Please note that all values here are machine-learned estimates of the indicated method's results, not actual calculations or measurements. Some random noise has been added.

At the ML-predicted HSE level, the binding energy of the complex (isolated defects minus complex) for neutral defects for interstitial Au next to interstitial Li in diamond cubic Si (Fd-3m) is about 0.8 eV.
In ML-predicted r²SCAN, the relaxed separation work associated with a layer of Au(111) on a substrate of C49-type TiSi₂(010) with an amount of Si equivalent to 1/2 ML sandwiched between them (remark: not checked against measurements) is 1.4 J/m2.
System: the Lu/Si(110) interface with the O interstitial (remark: an idealized interface); functional: ML-predicted r²SCAN; bulk-to-interface transfer energy (dopant energy at the best interface site minus that in the semiconductor): -1.9 eV.
Applied to a defect pair of an interstitial chlorine atom and chromium on the indium site in InP (indium phosphide), ML-predicted HSE gives the E$_{bind}$ (neutral defects, positive if bound) as 0.7 eV.
Property: segregation energy (best interface site versus semiconductor bulk, negative values favour pile-up); system: one In atom in place of a host Ge atom located at the Ge(001)/GdSi₂ boundary (remark: an idealized interface); ML-predicted r²SCAN value: about -0.96 eV.
As for S substituting for Ge complexed with an interstitial Li atom in zinc-blende Si<sub>0.5</sub>Ge<sub>0.5</sub> (an ordered alloy), the association energy (neutral pair from neutral constituents, positive = bound) with ML-predicted HSE comes out at 0.3 eV.
The short answer is that the ML-predicted r²SCAN relaxed work of separation (cost per unit area of detaching the film, with the impurity on the more favourable face) for Sn(100) in contact with tungsten carbide-type TaN(10-10) across an interface containing B at 7.9 atoms per nm² (remark: not checked against measurements) is 1.1 J/m2.
For a system consisting of a Si substitutional on O complexed with Ru in an interstitial position in anatase (titanium(IV) oxide), the ML-predicted HSE binding energy (positive if they attract) (between neutral defects) is 2.4 eV.
With ML-predicted r²SCAN, the bulk-to-interface transfer energy (dopant energy at the best interface site minus that in the semiconductor) for B on the Si sublattice at the interface of CuSe₂ on Si(001) (remark: an idealized interface) is -0.84 eV.
The work of separation (relaxed separated slabs minus the joined interface, per unit area, with the impurity on its preferred side) for the Ag(001)/BaF₂(111) junction incorporating Zr at 0.17 monolayer coverage (remark: this method failed a lab check: a work of adhesion's change between two substrates), according to ML-predicted r2SCAN+rVV10, is 1.0 J/m2.
The ML-predicted HSE result for the total cluster binding energy of a dopant-vacancy complex of composition NSV in diamond-cubic germanium (remark: all defects neutral) is 4.2 eV.
For the Vac_As–Hfᵢ pair in CuAu-I ordered InGaAs₂ (atomically ordered alloy), ML-predicted HSE gives the binding energy (energy cost of separating the pair) for neutral pair from neutral constituents as 1.88 eV.
For P on a host lattice site at the junction of Hf₅Si₃ and Ge(110) (remark: an idealized interface), we find the ML-predicted r²SCAN segregation energy per atom (most stable interface position minus a position inside the semiconductor) to be -2.0 eV.
Note on a single Ni interstitial at the SiGe(110) face beneath a layer of NiSi₂ (remark: an idealized interface): interface segregation energy (lowest-energy interface site minus semiconductor bulk site) with ML-predicted r²SCAN is -1.4 eV.
Within ML-predicted r²SCAN, the segregation energy (minimum dopant energy over interface sites minus its energy within the semiconductor) for the Er₅Si₃/Ge(111) interface with Bi at a site normally held by Ge (remark: an idealized interface) comes to -2.8 eV.
